{"compound": "Mg8NiAg2", "space_group": "#12", "system": "magnesium–silver anti-site defect pair, charge: 0", "method": "ML-r2SCAN", "E_f (close antisite pair) [eV]": 0.58}
{"compound": "Ag(111) on a molybdite-type MoO3(100) substrate", "method": "ML-r2SCAN+rVV10 with HSE06 band edges", "ΦBn [eV]": 0.41}
{"compound": "LiZnAgSn", "space_group": "F-43m", "system": "(221) surface", "method": "ML-r2SCAN+rVV10", "γ_surf [J m⁻²]": 0.68}
{"compound": "melt-quenched amorphous Co–Cr–B (73 at.% Co, 13 at.% Cr and 14 at.% B)", "method": "ML-r2SCAN", "remark": "a learned potential made the glass", "formation energy [eV per atom]": 0.13}
{"compound": "Li8N2Se", "space_group": "#109", "system": "selenium antisite on the nitrogen site, in the growth that favours it most", "method": "ML-r2SCAN with HSE06 band edges", "remark": "further charges may be stable", "midgap formation energy [eV]": 1.20}
{"compound": "glassy Ge–S (49 at.% Ge and 51 at.% S)", "method": "ML-HSE06", "remark": "a learned potential made the glass", "estimated electronic gap not counting tail states [eV]": 2.13}
{"compound": "K5Ti2TlCdF18", "space_group": "#1", "method": "ML-r2SCAN", "remark": "without LO-TO splitting", "highest Γ-point phonon frequency [1/cm]": 635}
{"compound": "AgNaNdTaO5", "space_group": "P4/nmm", "method": "ML-r2SCAN", "effective hole mass [mₑ]": 1.31}
{"compound": "Hf5Si3N", "space_group": "#193", "system": "(0001)-oriented surface", "method": "ML-r2SCAN", "electron work function [eV]": 3.32}
{"compound": "Cu2ZnSrSe2Te2", "space_group": "#42", "system": "(001)-oriented surface", "method": "ML-r2SCAN+rVV10", "γ_surf [J m⁻²]": 0.48}
{"compound": "K0.5Na0.5TaO3/LaAl0.75Y0.25O3 on SrHfO3(001)", "method": "an ML model of a dielectric-dependent hybrid with spin–orbit coupling", "remark": "this method failed a lab check", "electron barrier from the first layer into the second layer [eV]": 2.37}
{"compound": "Hg3Te2I2", "space_group": "#35", "system": "at 300 K", "method": "ML-r2SCAN+rVV10", "lattice contribution to thermal conductivity in the isotopically pure limit [W/m-K]": 0.274}
{"compound": "Zn(0001) on an orthorhombic perovskite-type LaInO3(100) substrate", "method": "ML-r2SCAN+rVV10 with HSE06 band edges", "ΦBn [eV]": 1.27}
{"compound": "Ti5Al5Ga2Ag5Ge5Bi2", "space_group": "#1", "method": "ML-r2SCAN", "bulk elastic modulus [GPa]": 97}
{"compound": "glassy HfLaYOx (Hf:La:Y = 63:26:11)", "method": "ML-r2SCAN", "remark": "a learned potential made the glass", "static relative permittivity εr": 20.7}
{"compound": "amorphous Sc43Si29Sr28 oxide", "method": "ML-r2SCAN+rVV10", "remark": "a learned potential made the glass", "formation energy [eV per atom]": -3.44}
{"compound": "Ta6Zn4Ga2PC", "space_group": "#162", "method": "ML-r2SCAN", "rigidity modulus [GPa]": 102}
{"compound": "FeSi4As4", "space_group": "#1", "system": "interstitial hydrogen", "method": "ML-DD-RSH-CAM", "remark": "further charges may be stable", "(0/1+) donor level above the valence band [eV]": 1.31}
{"compound": "film of hexagonal VB2(10-12) on orthorhombic BaZnOS(010)", "method": "ML-r2SCAN+rVV10", "remark": "this method failed a lab check", "work of separation [J m⁻²]": 1.39}
{"compound": "amorphous Si81Y15Ta4 oxynitride with 37% N", "method": "ML-r2SCAN+rVV10", "remark": "a learned potential made the glass", "formation energy [eV per atom]": -2.33}
{"compound": "BeAs2", "space_group": "I4122", "system": "S on As's site", "method": "ML-r2SCAN with HSE06 band edges", "remark": "further charges may be stable", "(1-/0) acceptor level above the valence band [eV]": 1.09}
{"compound": "glassy SiScLaOx (Si:Sc:La = 69:22:9)", "method": "ML-r2SCAN", "remark": "a learned potential made the glass", "formation energy [eV per atom]": -3.14}
{"compound": "ZrTe2/1L BiOI", "method": "ML-r2SCAN+rVV10 with HSE06 band edges", "remark": "this method failed a lab check", "ΦBn [eV]": 0.18}
{"compound": "Hf3Ga3C", "space_group": "#227", "method": "ML-r2SCAN", "estimated Eg [eV]": 0.00}
{"compound": "Rh(001) on a La-terminated X1 oxyorthosilicate-type La2SiO5(010) substrate", "method": "ML-r2SCAN+rVV10 with HSE06 band edges", "ΦBn [eV]": 2.87}
{"compound": "CuSnO3", "space_group": "R-3", "system": "Sn and Cu on each other's sites, charge: 0", "method": "ML-r2SCAN", "E_f (close antisite pair) [eV]": 1.57}
{"compound": "majindeite (Mg2Mo3O8)", "system": "chlorine replacing oxygen", "method": "ML-r2SCAN with HSE06 band edges", "remark": "further charges may be stable", "(0/1+) donor level above the valence band [eV]": 1.90}
{"compound": "Cr", "space_group": "#139", "system": "Si in dilute solid solution", "method": "ML-r2SCAN", "solution energy relative to the elemental solute [eV]": -0.57}
{"compound": "Si0.59375Ge0.40625/Al0.0625Ga0.9375As0.5625P0.4375 on GaAs(001)", "method": "ML-HSE06 with spin–orbit coupling", "remark": "this method failed a lab check", "hole barrier from the first layer into the second layer [eV]": 0.31}
{"compound": "Nb2Pd8As", "space_group": "#71", "method": "ML-r2SCAN", "ΔEf [eV per atom]": -0.39}
{"compound": "SnTi3O8", "space_group": "#71", "system": "nitrogen replacing oxygen", "method": "ML-r2SCAN with HSE06 band edges", "remark": "further charges may be stable", "(0/1+) donor level above the valence band [eV]": 0.71}
{"compound": "CdP2O6", "space_group": "P212121", "system": "neutral O vacancy, O-rich", "method": "ML-r2SCAN", "ΔEf [eV]": 3.98}